At the ML-r²SCAN level, amorphous Hf0.61Te0.39O2 (remark: a learned potential made the glass) shows a static dielectric constant of 17.4.